{"compound": "Sr2Sn", "space_group": "Fm-3m", "method": "ML-DFT (r2SCAN)", "energy of formation including the spin-orbit interaction [eV/atom]": -0.73}
{"compound": "Ga5Sr6", "space_group": "#44", "method": "ML-DFT (r2SCAN)", "elastic constant C11 [GPa]": 52}
{"compound": "GaBeCdLiO4", "space_group": "#7", "method": "ML-DFT (r2SCAN)", "atomic volume [Å^3/atom]": 10.6}
{"compound": "Pd2FeGa2Sc9Y", "space_group": "#216", "method": "ML-DFT (r2SCAN)", "imaginary part of the dielectric constant at a wavelength of 633 nm": 19.3}
{"compound": "Ag2InAl7Sr2Ba5", "space_group": "#1", "method": "ML-DFT (r2SCAN)", "lowest bare plasma energy over all polarisations [eV]": 1.26}
{"compound": "MnRbKCl4", "space_group": "#107", "method": "ML-r2SCAN + spin-orbit coupling", "conduction-band spin splitting [meV]": 0.0}
{"compound": "Pd4Cd3Gd2La6CaO20", "space_group": "#19", "method": "ML-DFT (r2SCAN)", "longitudinal elastic wave velocity (vl) [km s⁻¹]": 5.24}
{"compound": "CoLi6Br8", "space_group": "#225", "method": "ML-r2SCAN+U", "heat capacity per unit mass at constant volume and 298 K [kJ/(kg K)]": 0.482}
{"compound": "VSn3O5", "space_group": "#128", "method": "ML-r2SCAN shifted to the HSE06 gap", "long-wavelength birefringence": 0.095}
{"compound": "Mg6AuPd", "space_group": "#12", "method": "ML-DFT (r2SCAN)", "D(EF) [per eV per atom]": 0.304}
{"compound": "C26H10F2As4S2", "space_group": "#2", "method": "ML-r2SCAN+rVV10", "energy of the next conduction band above the lowest one [eV]": 0.20}
{"compound": "NpMgAmO6", "space_group": "#120", "method": "ML-r2SCAN+U", "hole eff. mass (ab plane) [mₑ]": 4.2}